Surrogate-model predictions for possibly hypothetical materials.

Task: estimate the ML-DFT-r2SCAN result for tetragonal YAg7Ge4 (I4/mmm).
Answer: elastic shear modulus 23 GPa

Task: estimate the ML-DFT-r2SCAN result for Ti3Ni on amorphous Al2O3 with 7 O/nm² between them (remark: a learned potential made the glass).
Answer: rigid work of separation 2.7 J/m^2

Q: What does ML-r²SCAN+U give for monoclinic Mn3Ir(PO4)4 (Pm)?
A: The hole effective mass is 3.1 m₀.

Q: What does ML-DFT-HSE06 give for rhombohedral Rb7CrMoAs7O24 (R3m)?
A: The estimated E_gap is 2.5 eV.

Task: estimate the ML-r²SCAN on a learned potential's paths result for Zn migration by the interstitial mechanism in BiZn2O2(TaO4) (Pnma) (charge: 2, path: the easiest).
Answer: barrier height for migration 0.6 eV

Q: What does ML-DFT-PBEsol give for trigonal ScNb2C3 (P-3m1)?
A: The resistivity ρ at 300 K is 28 μΩ cm.

Q: What does ML-DFT-r2SCAN give for orthorhombic Sr10Ag6Ge5Pd9 (Cmm2) (remark: without LO-TO splitting)?
A: The maximum zone-center phonon frequency (no LO-TO splitting) is 215 cm^-1.

Task: estimate the ML-DFT-r2SCAN result for an amorphous SiO2/HfO2 stack with an oxide layer whose cations are 75% niobium and 25% tellurium (remark: a learned potential made the glass; this method failed a lab check; the HfO2 is largely crystalline).
Answer: ΔVth -0.48 V